compound	space group	theory	static electronic birefringence
Ge14H18N12CaO8	P-1	ML-r2SCAN+rVV10 shifted to the HSE06 gap	0.056